Machine-learning estimates, not calculations

ML-DFT-HSE06 run on HfSiO4 in I41/amd, interstitial Be next to interstitial Fe (remark: shallow levels aren't counted) finished: transition level above valence band (-2/-4) = 7.22 eV